# Learned estimates of DFT results for possibly hypothetical materials

Mg(OH)Br (magnesium hydroxybromide) in #186, vacancy-mediated hydrogen self-diffusion, ion charge: 3, path: the easiest
functional: ML-r²SCAN on a learned potential's paths
migration barrier: 0.51 eV

Sr$_6$TiO$_8$ in #225, vacancy-mediated strontium self-diffusion, ion charge: 2, path: the easiest
functional: ML-r²SCAN on a learned potential's paths
migration barrier: 1.01 eV

EuMn$_8$Ga$_{16}$Sn$_7$Sb$_4$As$_{28}$ in #25, manganese hopping between interstitial positions, ion charge: 2, path: the easiest
functional: ML-r²SCAN+rVV10 on a learned potential's paths
migration barrier: 0.92 eV

Mg$_4$TeSe$_3$ in #215, vacancy-mediated magnesium self-diffusion, ion charge: 2, path: the easiest
functional: ML-r²SCAN+rVV10 on a learned potential's paths
migration barrier: 0.71 eV

KBa$_2$IO$_6$ in #225, vacancy-mediated potassium self-diffusion, ion charge: 3, path: the easiest
functional: ML-r²SCAN on a learned potential's paths
migration barrier: 0.98 eV

LaCuO$_2$ in #166, vacancy-mediated copper self-diffusion, ion charge: 1, path: the easiest
functional: ML-r²SCAN on a learned potential's paths
migration barrier: 1.59 eV

Y$_6$C$_4$O$_{17}$ in #13, vacancy-mediated yttrium self-diffusion, ion charge: 3, path: the easiest
functional: ML-r²SCAN on a learned potential's paths
migration barrier: 2.47 eV

CaLaN$_4$ in #123, nitrogen hopping between interstitial positions, path: the easiest
functional: ML-r²SCAN on a learned potential's paths
migration barrier: 0.78 eV

CaZnCo$_2$O$_6$ in #194, vacancy-mediated oxygen self-diffusion, ion charge: -2, path: the easiest
functional: ML-r²SCAN+U on a learned potential's paths
migration barrier: 1.26 eV

CaO in Fm-3m, O migration by the vacancy mechanism, charge: -2, path: the easiest
functional: ML-r²SCAN on a learned potential's paths
migration barrier: 2.02 eV

WFeSe$_4$ in #187, selenium hopping between interstitial positions, path: the easiest
functional: ML-HSE06 on a learned potential's paths
migration barrier: 0.38 eV

AgGaSe$_2$ (silver gallium selenide) in #122, silver hopping between interstitial positions, ion charge: 1, path: the easiest
functional: ML-HSE06 on a learned potential's paths
migration barrier: 0.04 eV